Estimates, from a fitted model

Here, CuSe<sub>2</sub>O<sub>7</sub> has an ML-estimated bandgap of 3.24 eV. Here, BaLa<sub>2</sub>Fe<sub>2</sub>O<sub>7</sub> has an ML-estimated enthalpy of formation from the elements of -2.91 eV per atom. Here, Sr8Al5.32Si40.68 has an ML-estimated Debye temperature θ_D of 432 K. Here, KSi<sub>2</sub>LaO<sub>6</sub> has an ML-estimated mean atomic volume of 14.64 Å³. Here, InP<sub>0.96</sub>Sb<sub>0.04</sub> has an ML-estimated bandgap of 1.30 eV. Here, H3GaN2 has an ML-estimated enthalpy of formation from the elements of -0.37 eV per atom. Here, Zn<sub>0.98</sub>Hg<sub>0.02</sub>S has an ML-estimated bandgap of 3.41 eV. Here, Pr<sub>3</sub>VPbO<sub>8</sub> has an ML-estimated bandgap of 2.31 eV. Here, HgCr<sub>1.7</sub>Fe<sub>0.3</sub>Se<sub>4</sub> has an ML-estimated bandgap of 0.92 eV. Here, Cs<sub>4</sub>SnBr<sub>6</sub> has an ML-estimated bandgap of 4.23 eV. Here, Ti(WO<sub>4</sub>)<sub>2</sub> has an ML-estimated elastic constant C44 of 23.8 GPa. Here, Nd4AlSbS9 has an ML-estimated smallest direct gap of 2.20 eV.